Estimated by a model fitted to DFT

estimated r²SCAN+rVV10 gives Pm-3m Sc3InN(110) on I-42d CuAlSe2(110) (remark: this method failed a lab check: work of separation) a work of separation (WoS) of 1.78 J m⁻².